Predictions of a model fitted to DFT (not simulated directly)

Sr2Sc2O2Se3 [C2/m], O vacancy, in the growth that favours it most / ML-r2SCAN with HSE06 band edges (remark: further charges may be stable) / formation energy with the Fermi level at midgap 0.04 eV
Sr2TiO3F2 [P4/nmm], substitutional lanthanum impurity at the strontium site, in the growth limit that most favours this defect / ML-r2SCAN with HSE06 band edges (remark: further charges may be stable) / formation energy with the Fermi level at midgap -1.09 eV
ZrSnO4 [I41/a], substitutional aluminum impurity at the zirconium site, in the growth limit that most favours this defect / ML-r2SCAN with HSE06 band edges (remark: further charges may be stable) / formation energy with the Fermi level at midgap 1.47 eV
beryllium sulphide [P3221], antisite sulfur on the beryllium sublattice, in the growth limit that most favours this defect / ML-r2SCAN+rVV10 with HSE06 band edges (remark: further charges may be stable) / formation energy with the Fermi level at midgap 2.74 eV
Hf7ZrO16 [P-1], substitutional vanadium impurity at the hafnium site, in the growth limit that most favours this defect / ML-r2SCAN with HSE06 band edges (remark: further charges may be stable) / formation energy with the Fermi level at midgap 1.08 eV
Li2CdGeSe4 [I-42m], antisite cadmium on the lithium sublattice, in the growth limit that most favours this defect / ML-r2SCAN with HSE06 band edges (remark: further charges may be stable) / formation energy with the Fermi level at midgap -0.04 eV
Zn2SnO4 [P4122], Al on Zn's site, in the growth that favours it most / ML-r2SCAN with HSE06 band edges (remark: further charges may be stable) / formation energy with the Fermi level at midgap -1.10 eV
SiSn [P63mc], substitutional nickel impurity at the silicon site, in the growth limit that most favours this defect / ML-r2SCAN with HSE06 band edges (remark: further charges may be stable) / formation energy with the Fermi level at midgap 2.12 eV